A fitted model's guesses for materials that may not exist:

* monoclinic Rb2YI5 in C2: ML-r2SCAN+rVV10 shifted to the HSE06 gap refractive index at 589 nm 1.93
* rhombohedral BiNi2SbSe6 in R3: ML-r2SCAN+U estimated band gap with spin-orbit coupling 0.19 eV